Within ML-r²SCAN, tetragonal GeHf2Ta (P4/mmm) is found to have an ε1 at 633 nm of 3.7.

Within ML-r²SCAN, triclinic AuInMnYZn (P-1) is found to have an ε1 at 633 nm of -3.6.

Within ML-r²SCAN, tetragonal Ni9Sn2Zr (P4/mmm) is found to have an ε1 at 633 nm of -10.7.

Within ML-r²SCAN, Ba3Ca2Ni2N12 (C2) is found to have an ε1 at 633 nm of 0.4.

monoclinic CrTiW3 (Cm) was studied in ML-r²SCAN, where its ε1 at 633 nm equals -0.4.

Within ML-r²SCAN, orthorhombic AgCa2Ga (Pmmm) is found to have an ε1 at 633 nm of -8.0.

Within ML-r²SCAN, hexagonal EuInN (P-6m2) is found to have an ε1 at 633 nm of 6.4.

Within ML-r²SCAN, monoclinic Ag2BaLa8 (C2/m) is found to have an ε1 at 633 nm of -12.6.

Sc4PdAl3 (Pmmm) was studied in ML-r²SCAN, where its ε1 at 633 nm equals -1.0.

Within ML-r²SCAN, cubic Ga2IrMg (Fm-3m) is found to have an ε1 at 633 nm of -2.5.

orthorhombic AlPd2Sr3 (Immm) was studied in ML-r²SCAN+rVV10, where its ε1 at 633 nm equals -5.7.

Within ML-r²SCAN+rVV10, Ba2Sb2Te (I4/mmm) is found to have an ε1 at 633 nm of 0.0.

Within ML-r²SCAN, orthorhombic As3Na3Pd (Pnma) is found to have an ε1 at 633 nm of 5.1.

Within ML-r²SCAN, KNiSi2 (Cmcm) is found to have an ε1 at 633 nm of 2.8.

Within ML-r²SCAN, orthorhombic MoPtRuW (Pmmm) is found to have an ε1 at 633 nm of 0.2.

orthorhombic Ca2CrIrNiTa (Cmcm) was studied in ML-r²SCAN, where its ε1 at 633 nm equals 1.9.

tetragonal In5Sc3Se2Si2Ta2Zr (P4mm) was studied in ML-r²SCAN, where its ε1 at 633 nm equals 5.6.

trigonal Fe3IrSn2 (P312) was studied in ML-r²SCAN, where its ε1 at 633 nm equals -2.1.

orthorhombic Fe9Ga2Ni8 (Pmmn) was studied in ML-r²SCAN, where its ε1 at 633 nm equals -4.1.

Within ML-r²SCAN, monoclinic Al2Au4Ba3 (C2/m) is found to have an ε1 at 633 nm of -5.7.

orthorhombic AlAu6Ta4ZnZr4 (Pbam) was studied in ML-r²SCAN, where its ε1 at 633 nm equals -1.9.

monoclinic NiOZr2 (P21/m) was studied in ML-r²SCAN, where its ε1 at 633 nm equals 2.3.

tetragonal AgCSn2Sr (I-4m2) was studied in ML-r²SCAN, where its ε1 at 633 nm equals 5.6.

tetragonal Sb2Ta2W3 (I4/mmm) was studied in ML-r²SCAN, where its ε1 at 633 nm equals 8.4.

tetragonal Ag3Cu6Pd8Si3Ta4 (I4/mmm) was studied in ML-r²SCAN, where its ε1 at 633 nm equals -1.7.

Au5Ge (C2/m) was studied in ML-r²SCAN, where its ε1 at 633 nm equals -14.7.

hexagonal AlGaIn2Mg2Pd2 (P-6m2) was studied in ML-r²SCAN, where its ε1 at 633 nm equals -8.9.

monoclinic Ga4TiW (C2/m) was studied in ML-r²SCAN, where its ε1 at 633 nm equals 10.2.

Within ML-r²SCAN, tetragonal AuCa2Pd3Si4 (P-4m2) is found to have an ε1 at 633 nm of -10.5.

rhombohedral OPt2Te2 (R-3m) was studied in ML-r²SCAN+rVV10, where its ε1 at 633 nm equals -0.9.

cubic NbRuVW (F-43m) was studied in ML-r²SCAN, where its ε1 at 633 nm equals -2.3.

Within ML-r²SCAN, NbCoRhIn (P-6) is found to have an ε1 at 633 nm of 13.8.